Estimated by a model fitted to DFT

Calculations on the fcc copper(111)/body-centered tetragonal protactinium(101) interface with ML-r2SCAN+rVV10 yield a W_sep of 3.43 J/m².
Calculations on the α-Ga(100)/tetragonal molybdenum disilicide (001) interface with ML-r2SCAN+rVV10 yield a W_sep of 1.78 J/m².
With ML-r2SCAN+rVV10, we obtain for a cerium(001)/tungsten dioxide (111) (tugarinovite type) stack (remark: this method has passed no lab check, and failed one on pairs that react) a W_sep of 2.63 J/m².
Calculations on the face-centered cubic palladium(111)/cubic potassium hexachloroplatinate (100) interface with ML-r2SCAN+rVV10 (remark: this method failed a lab check: work of separation) yield a W_sep of 0.42 J/m².